| Crystal | Functional | Remark | Ideal work of separation [J m-2] |
|---|---|---|---|
| P4/nmm BiOCl(001) covered by C2/m CoGe(001) | ML-r²SCAN+rVV10 | this method failed a lab check | 0.67 |
| Pnma NiSi(111) covered by Ibam SiSe2(100) | ML-r²SCAN+rVV10 | this method failed a lab check | 0.70 |